hexagonal Zr2Ni5P2O15 (space group No. 185) | ML-r2SCAN meta-GGA (remark: without LO-TO splitting) | highest-frequency Γ mode without LO–TO splitting 1039 cm-1